Surrogate-model predictions

monoclinic aluminum oxide (Al2O3) (C2/m, No. 12), Ta interstitial migration, θ-phase, +5 charge state
functional: estimated r2SCAN meta-GGA
migration barrier: 2.34 eV

4H-SiC (P63mc), Cl on C's site next to Re on C's site
functional: ML-predicted HSE06 hybrid DFT
remark: shallow levels aren't counted
transition level ε(+5/+4) measured from the VBM: 0.55 eV

Si-I, Pd-S pair (Pd_{Si}–S_{Si})
functional: ML-predicted HSE06 hybrid DFT
binding energy of the complex (neutral defects, positive means attraction): 1.77 eV

monoclinic HfO2, Cu-Cu pair (Cu_{i}–Cu_{i})
functional: ML-estimated HSE06 hybrid DFT
binding energy of the complex (Cu_{i}^{-1} + Cu_{i}^{+1} ⇌ (Cu_{i}–Cu_{i})^{0}, positive means attraction): 1.02 eV

alpha-quartz SiO2 (P3221), N on O's site next to Sc on Si's site
functional: ML-estimated HSE06 hybrid DFT
remark: shallow levels aren't counted
transition level ε(+2/+1) measured from the VBM: 1.21 eV

2H-AlN, As-Sn pair (As_{N}–Sn_{Al})
functional: ML-predicted HSE06 hybrid DFT
binding energy of the complex (As_{N}^{+3} + Sn_{Al}^{+1} ⇌ (As_{N}–Sn_{Al})^{+4}, positive means attraction): -1.23 eV